Learned estimates of DFT results for known or invented materials (not first-principles results)

ML-r²SCAN gives Mg2InNbN4 (space group Pmn21) a hole eff. mass of 2.01 m0. ML-r2SCAN+rVV10 predicts that tetragonal TlBaK₂Br₅ (space group #108) has a hole eff. mass of 1.43 m0. ML-HSE gives Ca6MnO8 (space group C2) a hole eff. mass of 4.2 m0. ML-r²SCAN gives triclinic V₂Cu₃O₈ (space group #2) a hole eff. mass of 7.1 m0. ML-r2SCAN+rVV10 predicts that tetragonal NbK₂Cl₆ (space group #128) has a hole eff. mass of 7.4 m0. ML-r²SCAN predicts that LiAlWSiN4 (space group R3m) has a hole eff. mass of 0.82 m0. ML-r2SCAN+rVV10 predicts that monoclinic VKOBr₄ (space group #5) has a hole eff. mass of 2.01 m0. ML-r2SCAN+rVV10 predicts that Cd4AsP3 (space group P21) has a hole eff. mass of 0.52 m0.